Surrogate-model predictions

Q: What does ML-estimated r2SCAN+rVV10 give for a CaTi$_2$O$_4$(001)/ZnP$_2$(001) junction (remark: this method failed a lab check: work of separation)?
A: The ideal work of separation is 0.9 J m-2.

Task: estimate the ML-estimated r2SCAN+rVV10 result for a Tm(0001)/Ni$_3$S$_2$(10$\bar{1}$1) junction.
Answer: ideal work of separation 3.5 J m-2

Task: estimate the ML-estimated r2SCAN+rVV10 result for a Tm(10$\bar{1}$0)/Al(111) junction.
Answer: ideal work of separation 2.5 J m-2

Task: estimate the ML-estimated r2SCAN+rVV10 result for LiTaO$_3$(10$\bar{1}$0) (lithium niobate type) with a CoAl(110) overlayer (remark: this method failed a lab check: a work of adhesion's change between two substrates).
Answer: ideal work of separation 1.3 J m-2

Task: estimate the ML-estimated r2SCAN+rVV10 result for a ZrC(100)/In(001) junction.
Answer: ideal work of separation 1.6 J m-2

Q: What does ML-estimated r2SCAN+rVV10 give for a WC(10$\bar{1}$1)/Ag$_2$O$_3$(010) junction (remark: this method failed a lab check: work of separation)?
A: The ideal work of separation is 7.8 J m-2.

Task: estimate the ML-estimated r2SCAN+rVV10 result for a Mo$_3$B$_2$(201)/YZn(110) junction.
Answer: ideal work of separation 3.6 J m-2

Q: What does ML-estimated r2SCAN+rVV10 give for Tl(0001) on HfN(001) (rock salt structure) (remark: this method has passed no lab check, and failed one on pairs that react)?
A: The ideal work of separation is 1.4 J m-2.